% KLi4Al3TeS6: ML-estimated linear thermal expansion coefficient = 14 10⁻⁶ K⁻¹
% LaCr₀.₅₈Mg₀.₄₂O₃ (Pnma): ML-estimated linear thermal expansion coefficient = 13 10⁻⁶ K⁻¹